# Learned estimates of DFT results for materials that may not exist (not calculations)

[ML-r2SCAN+U and HSE06] B3VSe6 [R-3]: εs = 8.9
[ML-r2SCAN and r2SCAN+rVV10] MoSbOBr9 [R-3]: εs = 8.4
[ML-r2SCAN meta-GGA] NbNa5O5 [C2/c]: εs = 7.7
[ML-r2SCAN+U, with HSE06's ε∞] Ba6VAsPbO13 [C2/m]: εs = 22.9
[ML-r2SCAN and r2SCAN+rVV10] SrP2S6 [C2/c]: εs = 8.7
[ML-r2SCAN and r2SCAN+rVV10] La4ThSiSe5S4 [P-1]: εs = 18.0
[ML-r2SCAN+rVV10] Be3Sc4Mg6Dy2Te18 [P6_3/mmc]: εs = 14.6
[ML-r2SCAN and HSE06] AgYBaO3 [P2_1/m]: εs = 13.2
[ML-r2SCAN and r2SCAN+rVV10] NbOBr3 [C2]: εs = 8.3
[ML-r2SCAN meta-GGA] Fr2Rb3IO6 [C2/m]: εs = 10.3
[ML-r2SCAN+U and HSE06] Li2NiO2 [Cmc21]: εs = 7.7
[ML-r2SCAN and r2SCAN+rVV10] InScSr3Sb4 [C2]: εs = 17.9
[ML-r2SCAN meta-GGA] AuCs2TlO2 [Pnnm]: εs = 9.3
[ML-r2SCAN+U and HSE06] NiKPO4 [P2_1/c]: εs = 6.08
[ML-r2SCAN+U, with HSE06's ε∞] CaZnC2O6 [P-1]: εs = 9.0
[ML-r2SCAN meta-GGA] CaZnS2 [P-4m2]: εs = 8.5